A fitted model's guesses for materials that may not exist

K3LiTa2O7 (space group I-4, no. 82) / ML-hybrid DFT (HSE06) / estimated band gap: 5.82 eV
Fm-3m ZrO2(111) on P-31m PbSb2O6(10-11) / ML-r2SCAN+rVV10 with HSE06 band edges / valence band offset ΔEv (positive if lower in PbSb2O6): -0.76 eV
crystalline Pd3Ir/a-ZrO2 stack, interfacial oxygen 2 nm⁻² / ML-DFT (r2SCAN) (remark: a learned potential made the glass; this method failed a lab check) / effective work function: 5.34 eV
VRhTe4 bilayer / ML-r2SCAN+rVV10 (remark: this method failed a lab check) / interlayer separation energy: 0.417 J m-2
Nb3Mo/a-HfO2 stack / ML-DFT (r2SCAN) (remark: a learned potential made the glass) / unrelaxed work of separation: 3.03 J m-2
WC contact on AlGaSb2 (001) / ML-DFT (r2SCAN) / interface energy E_int: 2.43 J m-2
Lu2Ti4O11 (space group C2/c, no. 15), Si substituting for Ti / ML-r2SCAN with HSE06 band edges (remark: further charges may be stable) / transition level ε(+1/0) measured from the VBM: 1.02 eV
amorphous La33Ba26Zr27Lu14 oxide / ML-r2SCAN+rVV10 (remark: a learned potential made the glass) / elastic modulus: 74 GPa